Calculated results with some random noise added

Crystal  Case  Theory  Remark  Result
monoclinic HfO2  N substituting for O next to a Li_i interstitial  approximate HSE06  some electrons of N_O–Li_i(-2) may be the host's own  0/-2 thermodynamic level below the CBM 0.24 eV
4H-SiC  V_C vacancy next to a Si vacancy  approximate HSE06  -  ε(-2/-3) measured down from the conduction band edge -0.36 eV